Approximate values from a learned model for real and hypothetical materials (not calculations).

| compound | theory | remark | dens. [g/cm^3] |
|---|---|---|---|
| amorphous Ge34Ta12Se54 | ML-r²SCAN+rVV10 | a learned potential made the glass | 5.3 |
| a-Zr₀.₆₄Ti₀.₂₆Ba₀.₁O₁.₉ | ML-r²SCAN+rVV10 | a learned potential made the glass | 5.1 |
| a-Si₀.₃₈Nb₀.₃₄P₀.₁₆La₀.₁₂O₂.₁₉ | ML-r²SCAN+rVV10 | a learned potential made the glass | 3.5 |
| a-Hf₀.₄₂B₀.₃₉Si₀.₁₂Ba₀.₀₇O₁.₇₃ | ML-r²SCAN+rVV10 | a learned potential made the glass | 5.6 |
| a-Se₀.₇₉Te₀.₁₆In₀.₀₅ | ML-r²SCAN+rVV10 | a learned potential made the glass | 4.7 |
| a-Sn₀.₆₈Mg₀.₃₂O₁.₆₈ | ML-r²SCAN+rVV10 | a learned potential made the glass | 5.8 |
| a-Si₀.₄₇In₀.₄₁La₀.₁₂O₁.₇₃ | ML-r²SCAN+rVV10 | a learned potential made the glass | 4.7 |
| Co₀.₆₆B₀.₁₇Fe₀.₁₇ metallic glass | ML-r²SCAN | a learned potential made the glass | 8.2 |
| a-B₀.₄₈Fe₀.₄₂Ga₀.₁ | ML-r²SCAN | a learned potential made the glass | 6.6 |
| amorphous Zr41Hf35P24 oxynitride with 16% N | ML-r²SCAN+rVV10 | a learned potential made the glass | 6.2 |
| amorphous As6S86Se8 | ML-r²SCAN+rVV10 | a learned potential made the glass | 2.3 |
| amorphous Si88Ba12 oxynitride with 40% N | ML-r²SCAN+rVV10 | a learned potential made the glass | 3.1 |